Task: estimate the ML-DFT-r2SCAN result for Pt$_{2}$Ag$_{9}$Ga$_{6}$Zr$_{2}$Ba$_{3}$ (P6/mmm).
Answer: ρ × λ (best axis) 18 ×10⁻¹⁶ Ω m²

Task: estimate the ML-DFT-r2SCAN result for MoCr$_{3}$Ta$_{2}$ (R$\bar{3}$m).
Answer: minimum plasma frequency 3.9 eV

Task: estimate the ML-DFT-r2SCAN result for In$_{5}$Co$_{2}$Ti$_{2}$Zr$_{2}$ (P2/m).
Answer: total density of states (TDOS) at E$_{F}$ 0.36 per eV per atom

Q: What does ML-r²SCAN+rVV10 give for Ge$_{3}$O$_{13}$V$_{2}$ (Pccn)?
A: The density is 3.5 g/cc.

Task: estimate the ML-HSE06+SOC result for the ZnTe/ZnTe$_{0.6875}$Se$_{0.3125}$ interface (substrate: InP(001)).
Answer: estimated band gap E$_{g}$ of ZnSe$_{0.3125}$Te$_{0.6875}$ 1.9 eV

Q: What does ML-DFT-r2SCAN give for WMo2Si6 (C222)?
A: The Poisson ratio (ν) is 0.19.

Q: What does ML-DFT-HSE06 give for BaSrB$_{12}$O$_{8}$N$_{8}$ (C2)?
A: The density is 2.8 g/cc.

Q: What does ML-DFT-r2SCAN give for TaZrMg$_{2}$Ge$_{12}$ (Amm2)?
A: The hyperbolic bandwidth is 0.00 eV.

Task: estimate the ML-DFT-r2SCAN result for RuLi$_{4}$Si (P4/nmm).
Answer: transport spin polarization 7 %

Q: What does ML-r²SCAN+rVV10 shifted to the HSE06 gap give for Cs2PoBr6 (Fm-3m)?
A: The absorption threshold for vertical transitions at α = 10 μm⁻¹ is 3.4 eV.

Task: estimate the ML-r²SCAN+rVV10 result for non-crystalline Nb$_{13.6}$Zr$_{13.3}$Ba$_{6.3}$O$_{66.8}$ (remark: a learned potential made the glass).
Answer: avg. bond length 2.24 Å

Q: What does ML-DFT-r2SCAN give for Ni$_{4}$TiLa$_{2}$As$_{3}$ (P$\bar{4}$m2)?
A: The speed of longitudinal sound waves is 5.1 km/s.